Estimated by a model fitted to DFT

Compound & Symmetry & Case & Method & Result \\
\hline
4H-SiC & - & B_C substitutional defect as a nearest neighbour of Mg at a site normally held by Si & ML-predicted HSE06 & equilibrium binding energy at mid-gap -0.16 eV \\
monoclinic HfO2 & P21/c & C on the Hf site paired with a Nb_Hf substitution & surrogate HSE06 & energy gain upon C_Hf(-3) + Nb_Hf(-1) → C_Hf–Nb_Hf(-4) 0.47 eV \\